Estimates for ideal, clean interfaces

PbTe(100)/GeS(100) interface; surrogate r2SCAN+rVV10; ideal work of separation 0.41 J/m2
P-3m1 PtSe2(0001) on Fm-3m Rh(111); surrogate r2SCAN+rVV10; ideal work of separation 1.86 J/m2
SnO2-ended BaSnO3(001)/Pb(111) interface; surrogate r2SCAN+rVV10 (remark: this method failed a lab check: a work of adhesion's change between two substrates); ideal work of separation 0.95 J/m2
WSi2(110)/Zn(0001) interface; surrogate r2SCAN+rVV10 (remark: this method has passed no lab check, and failed one on pairs that react); ideal work of separation 2 J/m2
SrNbO3(100)/HgCdTe2(100) [zincblende (110)] interface; surrogate r2SCAN+rVV10 (remark: this method failed a lab check: work of separation); ideal work of separation 1.45 J/m2
ZrSiSe(001)/Fe2B(211) interface; surrogate r2SCAN+rVV10; ideal work of separation 1.22 J/m2
Sr2TiO4(001)/KMgH3(110) interface; surrogate r2SCAN+rVV10; ideal work of separation 0.46 J/m2
Fm-3m InTe(110) on Fd-3m LaMg2(111); surrogate r2SCAN+rVV10; ideal work of separation 1.88 J/m2
CaMgC2O6(10-11)/ZnPtF6(01-12) interface; surrogate r2SCAN+rVV10; ideal work of separation 0.73 J/m2
TiAl(101)/BaO2(110) interface; surrogate r2SCAN+rVV10 (remark: this method failed a lab check: work of separation); ideal work of separation 3.17 J/m2
corundum-type Al2O3(11−20)/Sr(001) interface; surrogate r2SCAN+rVV10 (remark: this method failed a lab check: a work of adhesion's change between two substrates); ideal work of separation 1.32 J/m2
SrBi2O4(100)/B6As(10-11) interface; surrogate r2SCAN+rVV10; ideal work of separation 0.39 J/m2
Fm-3m Pd(100) on P63/mcm Hf5Al3N(10-10); surrogate r2SCAN+rVV10; ideal work of separation 5.33 J/m2
MoP(0001)/MoB(001) interface; surrogate r2SCAN+rVV10; ideal work of separation 5.59 J/m2
TiSi(110)/Pt(111) interface; surrogate r2SCAN+rVV10 (remark: this method has passed no lab check, and failed one on pairs that react); ideal work of separation 4.27 J/m2
Cmcm CaTi2O4(001) on P213 PdGa(100); surrogate r2SCAN+rVV10; ideal work of separation 1.63 J/m2
Ir(111) on TaN(11−20) (ε-TaN structure); surrogate r2SCAN+rVV10 (remark: this method has passed no lab check, and failed one on pairs that react); ideal work of separation 2.5 J/m2
RuB2(001)/NbSi2(10-10) interface; surrogate r2SCAN+rVV10; ideal work of separation 4.85 J/m2
HgCdO2(100)/GeS(100) interface; surrogate r2SCAN+rVV10; ideal work of separation 0.65 J/m2
Ir2P(111)/cubic ZnS(111)A interface; surrogate r2SCAN+rVV10 (remark: this method failed a lab check: work of separation); ideal work of separation 1.59 J/m2
β-silicon nitride-type Si3N4(0001)/Mo(110) interface; surrogate r2SCAN+rVV10 (remark: this method failed its lab check); ideal work of separation 3.2 J/m2
Pm(0001)/ErMg(111) interface; surrogate r2SCAN+rVV10; ideal work of separation 2.07 J/m2
Ti(0001)/Cu3Au(100) interface; surrogate r2SCAN+rVV10; ideal work of separation 4.34 J/m2
hexagonal C(0001)/MoP(10-11) interface; surrogate r2SCAN+rVV10; ideal work of separation 0.59 J/m2